ML-r²SCAN predicts that the (251) surface plane of Hf6Si5 [Ibam] has a work function of 3.87 eV.
ML-r²SCAN predicts that the (001) surface plane of Ti9B4Mo2N2O3 [Cmcm] has a work function of 3.43 eV.
ML-PBEsol gives Li3GaGe2 [Cmcm] a shear modulus of 30.0 GPa.
ML-r²SCAN predicts that amorphous SiO2/HfO2 with a mixed-oxide dipole layer (50% W, 50% Zr, 10.9×10¹⁴ cations/cm²) (remark: a learned potential made the glass; this method failed a lab check; the HfO2 is largely crystalline) has a threshold shift of -0.150 V.
ML-r²SCAN gives ScMn4Pd15 [P4/mmm] a predicted band gap of 0.00 eV.
ML-r²SCAN predicts that Y3Bi2Se [P-3m1] has a shear modulus of 39.3 GPa.
ML-r2SCAN+rVV10 with HSE06 band edges predicts that MgCO3(10−14) with a Nb(110) overlayer has an electron barrier of 2.14 eV.
ML-r2SCAN+U predicts that Cu5O4 [P4/mbm] has a mean electron effective mass of 3.1 electron masses.
ML-HSE06+SOC gives the InAs/In0.5Ga0.5Sb heterojunction, strained to In0.375Al0.625As (001) (remark: this method failed a lab check) an electron barrier from the first layer into the second of 0.72 eV.
ML-r2SCAN+rVV10 predicts that a-Ni0.24Si0.76 (2.525 g/cm3) (remark: a learned potential made the glass) has a Young's modulus of 131 GPa.
ML-HSE06 gives the (110) surface plane of MoSi15F64 [P-43m] (from the bulk band edges) an ionization potential of 9.91 eV.
ML-r2SCAN+rVV10 with HSE06 band edges predicts that corundum-structured In2O3(11−20) with a TiN(001) overlayer has an electron barrier of -0.74 eV.
ML-r²SCAN gives OsO2 on AlGaAs2(001) an interface energy of -3.51 J/m².
ML-r²SCAN predicts that the (130) surface plane of SeOAt4 [I4/m] has a surface energy of 0.08 J/m².
ML-r²SCAN predicts that Ir3Ge4 [C2/m] has a formation energy of -0.25 eV per atom.
ML-RPBE predicts that the (041) surface plane of Fe5CuGa2 [Pbam] has an adsorption energy of H by RPBE of -0.72 eV.